Surrogate-model predictions

| compound | functional | remark | work of separation [J/m²] |
|---|---|---|---|
| Ta (110) [Im-3m] on an InF3 (01-12) [R-3c] substrate | ML-predicted r2SCAN+rVV10 | this method failed a lab check: work of separation | 2.47 |
| WSe2 (0001) [P63/mmc] on a MgPSe3 (0001) [R-3] substrate | ML-predicted r2SCAN+rVV10 | - | 0.27 |
| Mo3Ga (110) [Pm-3n] on a PrCd (110) [Pm-3m] substrate | ML-predicted r2SCAN+rVV10 | - | 3.12 |
| GeO2 (0001) (quartz structure) with a Be (0001) overlayer | ML-predicted r2SCAN+rVV10 | this method failed a lab check: a work of adhesion's change between two substrates | 0.3 |
| FePt (100) [P4/mmm] on a WN (10-12) [P-6m2] substrate | ML-predicted r2SCAN+rVV10 | - | 4.52 |
| Im-3m K(110) on Pm-3m HoTl(111) | ML-predicted r2SCAN+rVV10 | - | 0.87 |
| PtGe (001) [Pnma] on a V6Si5 (011) [Ibam] substrate | ML-predicted r2SCAN+rVV10 | - | 2.61 |
| Fe3Al (111) [Fm-3m] on a BAs (111)B [F-43m] substrate | ML-predicted r2SCAN+rVV10 | this method failed a lab check: work of separation | 3.31 |
| RuAl (110) [Pm-3m] on an YSF (0001) [P63/mmc] substrate | ML-predicted r2SCAN+rVV10 | this method failed a lab check: work of separation | 0.64 |
| LaRh (010) [Cmcm] on a TiS2 (0001) [P-3m1] substrate | ML-predicted r2SCAN+rVV10 | this method failed a lab check: work of separation | 1.88 |
| HoHg (110) [Pm-3m] on a NbPd3 (112) [I4/mmm] substrate | ML-predicted r2SCAN+rVV10 | - | 3.04 |
| NiS (11-20) [R3m] on a CoPt (001) [P4/mmm] substrate | ML-predicted r2SCAN+rVV10 | - | 3.13 |
| P63/mmc Ho(0001) on Cmce KO(110) | ML-predicted r2SCAN+rVV10 | this method failed a lab check: work of separation | 2.88 |
| AlP (110) [F-43m] on a CaGeN2 (110) [I-42d] substrate | ML-predicted r2SCAN+rVV10 | - | 1.55 |
| PmPo (100) [Fm-3m] on an Al (100) [Fm-3m] substrate | ML-predicted r2SCAN+rVV10 | - | 1.24 |
| Fm-3m PtIn2(111) on P-421m BaS3(101) | ML-predicted r2SCAN+rVV10 | this method failed a lab check: work of separation | 0.76 |